Task: estimate the ML-r2SCAN+rVV10 result for Cs$_{2}$RbBi$_{2}$Ta$_{3}$O$_{12}$ (space group Cm).
Answer: m$_{h}$* 3.8 m0

Q: What does ML-r2SCAN give for BiTiNbO6 (space group P-31c)?
A: The m$_{h}$* is 0.52 m0.

Q: What does ML-r2SCAN give for BK2O3Rb (space group Pmmn)?
A: The m$_{h}$* is 4.3 m0.

Task: estimate the ML-r2SCAN+U result for CeVO4 (space group I41/amd).
Answer: m$_{h}$* 13.9 m0